Within ML-HSE06, the B6Ba2MnO12 (3-1-21) surface [R-3, rhombohedral] (from the bulk band edges) is found to have an IP of 5.86 eV.
Within ML-HSE06, the (110) surface of Pt3Se2Br10 [Cc] (from the bulk band edges) is found to have an IP of 7.09 eV.
The (010) surface of CrSiO5 [C2/c] (from the bulk band edges) was studied in ML-r²SCAN, where its IP equals 8.49 eV.
Within ML-HSE06, the Na2Cu(SSe4)2·2H2O (100) surface [P21/c, monoclinic] (from the bulk band edges) is found to have an IP of 5.91 eV.